ML-r2SCAN+rVV10 gives amorphous In0.58As0.37Te0.05 (remark: a learned potential made the glass) a Young modulus of 46.4 GPa.

ML-r2SCAN+rVV10 gives amorphous S9In10Se55Te26 (remark: a learned potential made the glass) a Young modulus of 18.9 GPa.

ML-r2SCAN+rVV10 predicts that melt-quenched amorphous W-doped SiO₂ (8 cation % W) (remark: a learned potential made the glass) has a Young modulus of 63 GPa.

ML-r2SCAN+rVV10 gives amorphous K57Y21Zr19Ba3 oxide (remark: a learned potential made the glass) a Young modulus of 46.2 GPa.

ML-r2SCAN meta-GGA predicts that amorphous Co0.46Fe0.31B0.17P0.06 (remark: a learned potential made the glass; the modulus is about 15% above a fully relaxed glass's) has a Young modulus of 174 GPa.

ML-r2SCAN+rVV10 predicts that amorphous hafnium zirconium oxynitride (Zr/(Hf+Zr) = 0.41, N/(N+O) = 0.26) (remark: a learned potential made the glass) has a Young modulus of 155 GPa.

ML-r2SCAN+rVV10 predicts that amorphous Ta0.62Si0.28Ba0.1O2.21 (remark: a learned potential made the glass) has a Young modulus of 74 GPa.

ML-r2SCAN+rVV10 gives amorphous Ag0.14Ge0.14Si0.2Te0.52 (remark: a learned potential made the glass) a Young modulus of 30.8 GPa.

ML-r2SCAN+rVV10 gives amorphous silicon zirconium oxynitride (Zr/(Si+Zr) = 0.5, N/(N+O) = 0.48) (remark: a learned potential made the glass) a Young modulus of 142 GPa.

ML-r2SCAN+rVV10 predicts that amorphous Ta0.59In0.41O2.09 (remark: a learned potential made the glass) has a Young modulus of 99 GPa.

ML-r2SCAN+rVV10 gives amorphous Hf62La20Ta15Sc3 oxide (remark: a learned potential made the glass) a Young modulus of 122 GPa.

ML-r2SCAN+rVV10 predicts that amorphous Sn49In30Ga21 oxide (remark: a learned potential made the glass) has a Young modulus of 122 GPa.